Surrogate-model predictions

crystal, functional, work of separation [J/m²]
delafossite PtCoO₂ (01-12)/rutile RuO₂ (101) junction, ML-estimated r2SCAN+rVV10, 1.66